Output of a DFT surrogate for known or invented materials

[ML-r2SCAN+rVV10] I-4 ZnIn2Se4(100) on Fm-3m Rb2PtCl6(100): interface dipole Δ = 0.20 eV